| Compound | Space group | Case | Theory | Remark | Result |
|---|---|---|---|---|---|
| Ta3Tm4Si2 | Amm2 | - | ML-r2SCAN | - | E_form -0.37 eV atom⁻¹ |
| In4CdP4Se | R3m | Cl atom occupying a P lattice site (ClP) | ML-HSE06 | further charges may be stable | (1+/0) CTL above the VBM 1.22 eV |